Machine-learning estimates, not calculations

We ran estimated HSE on Si on Hf's site next to interstitial Li in monoclinic HfO2 (P21/c) (remark: shallow levels aren't counted) and found that its E_CBM - E(+1/0) is 1.17 eV.
When the Mg-N pair (Mg_Si–N_i) in 4H-SiC is calculated with ML-estimated HSE (remark: shallow levels aren't counted), the E_CBM - E(-1/-2) is 0.71 eV.
We ran ML-HSE on N on O's site next to N on O's site in hexagonal La2O3 (P-3m1) (remark: shallow levels aren't counted) and found that its E_CBM - E(+2/+1) is 2.77 eV.
We ran ML-estimated HSE on the Ta-W pair (Ta_Ga–W_Ga) in wurtzite GaN (remark: shallow levels aren't counted) and found that its E_CBM - E(+4/+3) is 2.28 eV.